ML-DFT-r2SCAN gives amorphous As35Zr15Te50 (remark: a learned potential made the glass) a static dielectric constant of 23.

ML-DFT-r2SCAN predicts that Y$_2$O$_3$–ZrO$_2$–Sc$_2$O$_3$ glass (54.5 mol% Y$_2$O$_3$, 34.7 mol% ZrO$_2$, 10.7 mol% Sc$_2$O$_3$) (remark: a learned potential made the glass) has a static dielectric constant of 20.

ML-DFT-r2SCAN predicts that SrO–TiO$_2$ glass (68 mol% SrO, 32 mol% TiO$_2$) (remark: a learned potential made the glass) has a static dielectric constant of 14.

ML-DFT-r2SCAN predicts that SiO$_2$–CaO–ZrO$_2$ glass (81 mol% SiO$_2$, 13 mol% CaO, 6 mol% ZrO$_2$) (remark: a learned potential made the glass) has a static dielectric constant of 5.5.

ML-DFT-r2SCAN predicts that amorphous Si89Mg11 oxynitride with 19% N (remark: a learned potential made the glass) has a static dielectric constant of 5.3.

ML-DFT-r2SCAN gives SiO$_2$–TiO$_2$–MgO–B$_2$O$_3$ glass (49.5 mol% SiO$_2$, 29.9 mol% TiO$_2$, 17.5 mol% MgO, 3.1 mol% B$_2$O$_3$) (remark: a learned potential made the glass) a static dielectric constant of 8.

ML-DFT-r2SCAN predicts that Al$_2$O$_3$–ZrO$_2$–HfO$_2$ glass (32.5 mol% Al$_2$O$_3$, 34.4 mol% ZrO$_2$, 33.1 mol% HfO$_2$) (remark: a learned potential made the glass) has a static dielectric constant of 15.

ML-DFT-r2SCAN gives La$_{45}$As$_{17}$Se$_{38}$ glass (at.%) (remark: a learned potential made the glass) a static dielectric constant of 24.

ML-DFT-r2SCAN predicts that SnO$_2$–Ga$_2$O$_3$–ZnO–GeO$_2$ glass (56.6 mol% SnO$_2$, 25.8 mol% Ga$_2$O$_3$, 10.1 mol% ZnO, 7.5 mol% GeO$_2$) (remark: a learned potential made the glass) has a static dielectric constant of 13.

ML-DFT-r2SCAN gives TiO$_2$–HfO$_2$ glass (52 mol% TiO$_2$, 48 mol% HfO$_2$) (remark: a learned potential made the glass) a static dielectric constant of 24.

ML-DFT-r2SCAN gives SnO$_2$–In$_2$O$_3$–Al$_2$O$_3$ glass (62.1 mol% SnO$_2$, 30.3 mol% In$_2$O$_3$, 7.6 mol% Al$_2$O$_3$) (remark: a learned potential made the glass) a static dielectric constant of 15.

ML-DFT-r2SCAN gives amorphous Si47Al34Ca19 oxynitride with 11% N (remark: a learned potential made the glass) a static dielectric constant of 7.5.

ML-DFT-r2SCAN predicts that Ge$_{15}$Si$_{33}$Se$_{52}$ glass (at.%) (remark: a learned potential made the glass) has a static dielectric constant of 10.

ML-DFT-r2SCAN gives Si$_{0.87}$Ba$_{0.13}$O$_{0.64}$N$_{0.82}$ glass (remark: a learned potential made the glass) a static dielectric constant of 8.

ML-DFT-r2SCAN gives TiO$_2$–SiO$_2$ glass (57 mol% TiO$_2$, 43 mol% SiO$_2$) (remark: a learned potential made the glass) a static dielectric constant of 11.

ML-DFT-r2SCAN gives Si$_{0.72}$Sr$_{0.28}$O$_{0.84}$N$_{0.59}$ glass (remark: a learned potential made the glass) a static dielectric constant of 9.

ML-DFT-r2SCAN gives Ga$_2$O$_3$–SnO$_2$ glass (83.5 mol% Ga$_2$O$_3$, 16.5 mol% SnO$_2$) (remark: a learned potential made the glass) a static dielectric constant of 12.

ML-DFT-r2SCAN predicts that Si$_{0.83}$Al$_{0.17}$O$_{0.56}$N$_{0.91}$ glass (remark: a learned potential made the glass) has a static dielectric constant of 7.5.

ML-DFT-r2SCAN predicts that Ga$_2$O$_3$–La$_2$O$_3$–HfO$_2$ glass (49.1 mol% Ga$_2$O$_3$, 32.7 mol% La$_2$O$_3$, 18.2 mol% HfO$_2$) (remark: a learned potential made the glass) has a static dielectric constant of 17.

ML-DFT-r2SCAN gives amorphous Ti59Si22La10Y9 oxynitride with 20% N (remark: a learned potential made the glass) a static dielectric constant of 22.

ML-DFT-r2SCAN predicts that Al$_{45}$C$_{29}$N$_{26}$ glass (at.%, ρ = 2.970 g/cm³) (remark: a learned potential made the glass) has a static dielectric constant of 11.

ML-DFT-r2SCAN gives Ge$_{11}$As$_{25}$Se$_{64}$ glass (at.%) (remark: a learned potential made the glass) a static dielectric constant of 9.

ML-DFT-r2SCAN predicts that P$_2$O$_5$–K$_2$O–TeO$_2$–SrO glass (56.3 mol% P$_2$O$_5$, 11.8 mol% K$_2$O, 25.2 mol% TeO$_2$, 6.7 mol% SrO) (remark: a learned potential made the glass) has a static dielectric constant of 8.

ML-DFT-r2SCAN gives SiO$_2$–SrO–Al$_2$O$_3$–B$_2$O$_3$ glass (71.5 mol% SiO$_2$, 24.9 mol% SrO, 2.1 mol% Al$_2$O$_3$, 1.6 mol% B$_2$O$_3$) (remark: a learned potential made the glass) a static dielectric constant of 6.4.

ML-DFT-r2SCAN predicts that Nb$_2$O$_5$–Ga$_2$O$_3$–ZnO glass (57.9 mol% Nb$_2$O$_5$, 17.5 mol% Ga$_2$O$_3$, 24.6 mol% ZnO) (remark: a learned potential made the glass) has a static dielectric constant of 19.

ML-DFT-r2SCAN predicts that SrO–TiO$_2$–Ta$_2$O$_5$ glass (80.4 mol% SrO, 16.5 mol% TiO$_2$, 3.1 mol% Ta$_2$O$_5$) (remark: a learned potential made the glass) has a static dielectric constant of 14.

ML-DFT-r2SCAN gives Si$_{0.72}$Y$_{0.28}$O$_{1.2}$N$_{0.44}$ glass (remark: a learned potential made the glass) a static dielectric constant of 9.

ML-DFT-r2SCAN gives Ag$_{36}$As$_{15}$Se$_{49}$ glass (at.%) (remark: a learned potential made the glass) a static dielectric constant of 21.

ML-DFT-r2SCAN gives HfO$_2$–TiO$_2$–La$_2$O$_3$ glass (47.8 mol% HfO$_2$, 41.1 mol% TiO$_2$, 11.1 mol% La$_2$O$_3$) (remark: a learned potential made the glass) a static dielectric constant of 23.

ML-DFT-r2SCAN gives SiO$_2$–La$_2$O$_3$–CaO–Na$_2$O glass (78.5 mol% SiO$_2$, 6.6 mol% La$_2$O$_3$, 11 mol% CaO, 3.9 mol% Na$_2$O) (remark: a learned potential made the glass) a static dielectric constant of 7.1.

ML-DFT-r2SCAN predicts that La$_{0.54}$Zr$_{0.46}$O$_{1.22}$N$_{0.34}$ glass (remark: a learned potential made the glass) has a static dielectric constant of 26.

ML-DFT-r2SCAN gives In$_2$O$_3$–Ta$_2$O$_5$–ZnO glass (60.6 mol% In$_2$O$_3$, 31.7 mol% Ta$_2$O$_5$, 7.7 mol% ZnO) (remark: a learned potential made the glass) a static dielectric constant of 18.